interface of PbHf₀.₇₅Ge₀.₂₅O₃ with BaTi₀.₂₅Ge₀.₇₅O₃ on a (001) Sr₀.₅Pb₀.₅TiO₃ substrate by an ML model of a dielectric-dependent hybrid with spin–orbit coupling (remark: this method failed a lab check) => conduction band discontinuity ΔEc (positive if higher in the second layer) -0.6 eV
interface of In₀.₅₆₂₅Ga₀.₄₃₇₅As with GaAs₀.₃₁₂₅Sb₀.₆₈₇₅ on a (110) GaAs₀.₅₆₂₅Sb₀.₄₃₇₅ substrate by ML-HSE06 with spin–orbit coupling (remark: this method failed a lab check) => conduction band discontinuity ΔEc (positive if higher in the second layer) 0.6 eV
Sb2Te4O11 (C2/c) by ML-r2SCANh => static εr 24
amorphous Ge70Zr21B9 oxide by ML-r2SCAN+rVV10 (remark: a learned potential made the glass) => Young's modulus E 58 GPa
melt-quenched amorphous As₅S₇₃Se₂₂ by ML-r2SCAN+rVV10 (remark: a learned potential made the glass) => Young's modulus E 11 GPa
melt-quenched amorphous Hf₀.₅₆Si₀.₄₄O₀.₅₂₈N₀.₉₈₁ by ML-r²SCAN (remark: a learned potential made the glass) => DC dielectric constant 17
AgZn/SiGe(110) contact by ML-r²SCAN => interfacial energy 0.9 J m⁻²
melt-quenched amorphous Sb₂₁Ag₈Ge₁₆Se₅₅ by ML-r2SCAN with HSE06's shift (remark: a learned potential made the glass; this method failed a lab check) => estimated optical band gap (Tauc) 1.2 eV
orthorhombic CoB(110)/tetragonal Ca₄Bi₂O(001) by ML-r2SCAN+rVV10 with HSE06 band edges (remark: this method failed a lab check) => n-type SBH 0.8 eV
tetragonal In₂Sr₃O₅Cl₂ (P4₂/mnm, #136) by ML-r2SCAN+rVV10 => mh* 1.0 m0
A-type Dy₂O₃, N atom occupying an O lattice site by ML-HSE06 (remark: further charges may be stable; 4f levels left out) => (0/1+) donor level above the valence band 1.6 eV
interface of InAs₀.₁₂₅P₀.₄₃₇₅Sb₀.₄₃₇₅ with Zn₀.₇₅Mg₀.₂₅Te on a (001) InAs substrate by ML-HSE06 with spin–orbit coupling (remark: this method failed a lab check) => valence band discontinuity ΔEv (positive if higher in the first layer) 0.5 eV
monoclinic W₃La₂O₁₂ (C2/c, #15), vacancy-mediated La self-diffusion, ion charge: 3, path: the easiest by ML-r2SCAN on a learned potential's paths => barrier height for migration 1.9 eV
tetragonal V₂TaTiO₉I (P4/n, #85) by ML-r²SCAN => conduction-band effective mass 1.9 m0
interface of La₀.₅Y₀.₅ScO₃ with LaAl₀.₅Y₀.₅O₃ on a (001) Ba₀.₅Sr₀.₅HfO₃ substrate by an ML model of a dielectric-dependent hybrid with spin–orbit coupling (remark: this method failed a lab check) => valence band discontinuity ΔEv (positive if higher in the first layer) 0.0 eV
BaZnSnWO6 (R3m), (0001) surface by ML-r²SCAN => specific surface energy 0.4 J m⁻²